triclinic IAlH₃ (space group P1̄, No. 2) by ML-DFT (r2SCAN) -> mass density 2.55 g cm⁻³
cubic TiW₂O₈ (space group P2₁3, No. 198) by ML-r2SCAN+U -> mass density 4.92 g cm⁻³
orthorhombic Sc₅Hf₃ (space group Pmm2, No. 25) by ML-r2SCAN+D4 -> mass density 6.80 g cm⁻³
Dy2Rh3Si5 (space group Ibam) by ML-DFT (r2SCAN) -> mass density 7.91 g cm⁻³
orthorhombic TaMo₂B (space group Cmcm, No. 63) by ML-DFT-PBEsol -> mass density 12.1 g cm⁻³
CoS (space group P-3m1) by ML-DFT (r2SCAN) -> mass density 4.71 g cm⁻³
tetragonal RbRhSnS₄ (space group I4/mcm, No. 140) by ML-DFT (r2SCAN) -> mass density 3.99 g cm⁻³
hexagonal Sc₂Co₁₂As₇ (space group P6̄, No. 174) by ML-DFT (r2SCAN) -> mass density 8.22 g cm⁻³
tetragonal Hf₂YbCu₂O₄Cl₂ (space group I4/mmm, No. 139) by ML-DFT (r2SCAN) -> mass density 8.11 g cm⁻³
BaCa2Np3O12 (space group R-3m) by ML-r2SCAN+U -> mass density 6.25 g cm⁻³
tetragonal GaAg₁₀GeP₁₁ (space group P4/mmm, No. 123) by ML-DFT (r2SCAN) -> mass density 6.13 g cm⁻³
Hf14RhTaO32 (space group P1) by ML-DFT (r2SCAN) -> mass density 10.2 g cm⁻³
Pt3AgC (space group C2/m) by ML-DFT (r2SCAN) -> mass density 16.0 g cm⁻³
rhombohedral Y₇Ge₃ (space group R3̄m, No. 166) by ML-DFT (r2SCAN) -> mass density 5.16 g cm⁻³
triclinic KAsP₂O₇ (space group P1̄, No. 2) by ML-DFT (r2SCAN) -> mass density 2.93 g cm⁻³
CuMnSO5F (space group P-1) by ML-r2SCAN+U -> mass density 3.96 g cm⁻³